A fitted model's guesses for real and hypothetical materials (not first-principles results):

SrLa2O4 [R-3m] | ML-r2SCAN+rVV10 | magnetic moment: 0.00 μB per atom
MgCu2GeTe4 [I-4] | ML-HSE06+D3 | magnetic moment: 0.00 μB per atom